AgBa4Si (Cmmm, orthorhombic) by ML-r2SCAN meta-GGA -> phonon band center 80 cm^-1
CoIrNi2O6 (R3, rhombohedral), at 300 K by ML-r²SCAN+U -> phonon thermal conductivity for a grain size of 100 nm 6.1 W/(m K)